These calculated values have been blurred a little, so none is exact.

As for the B-Al pair (BSi–AlSi) in sinoite (Si2N2O), the charge-state transition level (−/0) referenced to the VBM with approximate r²SCAN comes out at about 0.32 eV.
For the charge-state transition level (3+/4+) under the CBM of the vacancy-N pair (VO–NO) in alpha-Al2O3, approximate HSE yields 7.54 eV.
Approximate HSE predicts the charge-state transition level (0/+) referenced to the VBM for N on O's site next to interstitial H in rutile GeO2 (P42/mnm) to be 0.34 eV.
With the approximate HSE functional, the E_bind (positive if bound) for EF at midgap for B on Ga's site next to Ga on As's site in zinc-blende GaAs (F-43m) (remark: B_Ga–Ga_As can rearrange into a lower defect) works out to about 0.59 eV.
Property: metastable charge-state transition level (0/+) under the CBM; system: the N-Si pair (N_i–Si_C) in 4H-SiC (remark: Si_C–N_i(0) is lower with its parts further apart; Si_C–N_i can rearrange into a lower defect); approximate HSE value: 0.9 eV.
In this work, the metastable charge-state transition level (3−/2−) referenced to the VBM for the vacancy-Zn pair (VIn–ZnIn) in cubic In2O3 at the approximate r²SCAN level is 1.88 eV.
Approximate r²SCAN highest TS energy among impurity hops for vacancy-mediated Al diffusion on the Ga sublattice in GaP (q = -3): 1.84 eV.
With exchange and correlation described by approximate r2SCAN+rVV10 with HSE06 band edges, the valence band offset of the film with respect to the substrate for ZnCl2(010) (Pna21) on LaCuOS(001) (P4/nmm) is -3.29 eV.
Property: E_bind (positive if bound) for neutral pair from neutral constituents; system: Al on Zr's site next to interstitial H in monoclinic ZrO2 (P21/c); approximate HSE value: about 5.64 eV.
The table lists the approximate r2SCAN+rVV10 with HSE06 band edges valence band offset of the bottom layer with respect to the top layer for monolayer BiOCl stacked on monolayer TiNBr (remark: this method failed a lab check: barrier for holes) as 1.11 eV.
The table lists the approximate HSE E(dopant in In0.5Al0.5P) − E(dopant in In0.5Ga0.5P) for an interfacial Sn impurity occupying the Al, Ga or In site in the In0.5Al0.5P-on-In0.5Ga0.5P(001) heterostructure (incorporated dose: 1.55x10^14 at/cm2) as -0.02 eV.
The table lists the approximate HSE E_bind (positive if bound) for neutral pair from neutral constituents for the vacancy-Ga pair (VAs–GaAs) in GaAs (remark: Ga_As–v_As can rearrange into a lower defect; v_As can rearrange into a lower defect) as 1.68 eV.
The 3D migration barrier obtained with approximate HSE for Be_i diffusion in C (Fd-3m, No. 227, diamond-cubic, q = +2) is 2.1 eV.
Using approximate HSE, we find that the E_bind (positive if bound) for neutral pair from neutral constituents for Ge on Ga's site next to Zn on Ga's site in wurtzite GaN (P63mc) is about 3.08 eV.
We report the approximate r²SCAN lowest total energy found for defects 2.52 Å apart minus that of the nearest pair in the 0 charge state for Ge on C's site next to Si on C's site in C (Fd-3m) as -3.0 eV.
In this work, the charge-state transition level (−/+) referenced to the VBM for the Si-N pair (SiHf–NO) in o-HfO2 (Pca21, No. 29) at the approximate r²SCAN level is 1.3 eV.
Question: For the Zr-C pair (ZrHf–CO) in monoclinic HfO2 (remark: C_O–Zr_Hf(+6) has rearranged away from the named sites; C_O–Zr_Hf(+6) may not be converged), what is the charge-state transition level (4+/6+) referenced to the VBM in approximate PBE0? Answer: about 2.63 eV.
Next is the Si-P pair (SiGa–PN) in GaN, where approximate r²SCAN puts the lowest total energy found for defects 3.23 Å apart minus that of the nearest pair in the +1 charge state at about 0.2 eV.
